A fitted model's guesses for materials that may not exist (not simulated directly)

ML-r2SCAN+rVV10 with HSE06 band edges run on hexagonal Ru(10-10) contact to zinc-blende ZnTe(100) (remark: this method failed a lab check) finished: electron barrier = 1.62 eV
ML-r2SCAN+rVV10 with HSE06 band edges run on Fm-3m Ir2P(111) on Pbca ZnSb(100), fit 3 (remark: this method failed a lab check) finished: electron barrier = 0.66 eV
ML-r2SCAN+rVV10 with HSE06 band edges run on tetragonal TiAl3(001) contact to cubic InSb(110) (remark: this method failed a lab check) finished: electron barrier = -0.23 eV
ML-r2SCAN+rVV10 with HSE06 band edges run on α-Ta(111) contact to trigonal MgO2H2(0001) (remark: this method failed a lab check) finished: electron barrier = 1.52 eV